Machine-learning estimates for real and hypothetical materials:

Task: estimate the ML-r²SCAN+rVV10 result for F14H3NSb2Sn (P21/m, no. 11).
Answer: ρ 4.00 g/cm3

Q: What does ML-r²SCAN+rVV10 give for GeS2Sr (P21/c, no. 14)?
A: The ρ is 3.83 g/cm3.